Surrogate-model predictions

Compound & Space group & Case & Method & Remark & Result \\
\hline
ZnSe & F-43m & vacancy-mediated Nb diffusion, zinc-blende, on Zn's site, paired with a vacancy of Zn, charge 0 & estimated r2SCAN & - & migration enthalpy 1.69 eV \\
α-Al2O3 & - & Zr-on-Al substitution next to Fe at a site normally held by Al & ML-estimated HSE06 & - & charge-conserving binding energy for Fe_Al(-1) + Zr_Al(-1) → Fe_Al–Zr_Al(-2) 0.97 eV \\
bulk hexagonal BN & - & single Zr atom replacing B with Si at a site normally held by B as its nearest neighbour & ML-predicted HSE06 & - & reaction energy gain for Si_B(-1) + Zr_B(-1) → Si_B–Zr_B(-2) 0.81 eV \\
wurtzite GaN & - & O_i defect directly beside Sn occupying one Ga site & ML-HSE06 & - & reaction energy gain for Sn_Ga(+1) + O_i(-2) → Sn_Ga–O_i(-1) 1.06 eV \\
rutile GeO2 & - & nearest-neighbor pair of a Ge_i interstitial and interstitial Fe & estimated HSE06 & shallow levels aren't counted & ε(+1/0) measured down from the conduction band edge 0.34 eV \\
wurtzite BeO & - & Nb on Be's site next to interstitial F & ML-estimated HSE06 & shallow levels aren't counted & transition level below conduction band (+1/0) 5.27 eV \\
HfO2 & Pca21 & Na interstitial and substitutional W on the Hf site on neighbouring sites & surrogate HSE06 & shallow levels aren't counted & thermodynamic charge transition level (0/-2) from the valence band 4.83 eV \\
Ga2O3 & - & Sr(Ga) diffusing via V(Ga) in charge state -4, β-phase & ML-r2SCAN & - & migration barrier 2.37 eV \\
fluorite-type CaF2 & - & interstitial vanadium diffusion, doubly positive & ML-predicted DFT (r2SCAN) & - & migration barrier 2.4 eV \\
wurtzite AlN & - & Hf_Al substitution next to Sn on the Al site & estimated HSE06 & - & energy lowering upon pairing, Hf_Al(0) + Sn_Al(-1) → Hf_Al–Sn_Al(-1) 1.21 eV \\
ZnTe & F-43m & C_Te + V_Te complex in the 0 charge state, zinc-blende & ML-HSE06 & - & migration barrier 1.91 eV \\
Hf0.5Zr0.5O2 in hafnia's polar orthorhombic form, with Hf and Zr in alternate (001) planes & - & C on Zr's site next to W on Hf's site & ML-predicted HSE06 & shallow levels aren't counted & +3/+2 ionization level above the VBM 0.6 eV \\
rhombohedral LaAlO3 & - & Sn atom occupying a La site beside substitutional N on the O sublattice & estimated HSE06 & shallow levels aren't counted & distance of the +5/+4 level below the conduction band 5.11 eV \\
zircon-type ZrSiO4 & - & C on O's site next to interstitial Li & surrogate HSE06 & shallow levels aren't counted & transition level for 0/-1 relative to the VBM 3.31 eV \\
zinc-blende ZnS & F-43m & interstitial Ni in the first coordination shell of the Na_Zn substitutional defect & surrogate HSE06 & - & binding energy at E_F = the conduction band's bottom 0.26 eV \\
cubic diamond (C) & - & vacancy on the C sublattice with one K atom in an interstitial position as its nearest neighbour & ML-HSE06 & - & complex binding energy, v_C(0) + K_i(+1) → v_C–K_i(+1) 3.37 eV \\